According to ML-r²SCAN+rVV10, monoclinic Y3Sc4Se8 in C2/m has a longitudinal sound speed of 5.17 km/s.